Estimates, from a fitted model

Columns: ML-estimated highest optical phonon frequency [wavenumbers]; ML-estimated Debye θ [kelvin]; ML-estimated tensile modulus [gigapascals]; ML-estimated melting point [K]; ML-estimated volume per atom [Å³]
P3m1 AlCaGeH: 1215 388 80 1051 18.09
HgZn2Te3: 189 184 53 1197 29.5
Mn0.99Cu1.02As0.9504P0.0396: 255 273 90 1220 15.09
Pd2Se3: 254 190 46 942 21.4
I3NbO: 654 139 28 726 31.7
Ta4AlO8: 822 451 250 2220 11.56
BSe (boron monoselenide): 1045 341 90 1281 16.40
NiGa2Te4: 247 186 47 984 27.2
CaO8Sr3Ti2: 747 503 190 2093 13.32
CdF2H6N2: 2845 287 27 566 9.98
Lu0.6Yb0.4H1.96N0.02: 1329 330 110 1325 11.05
Cd0.2Co2.8O4: 669 524 200 1733 9.41
Hg0.87Cd0.13Se: 188 150 40 1016 28.1
Cs3HoP2O8: 1082 288 62 1568 17.77
P42/mmc KFeC2: 1550 301 58 1192 18.51
Na2PtBr6 (sodium hexabromoplatinate): 248 131 17 676 28.7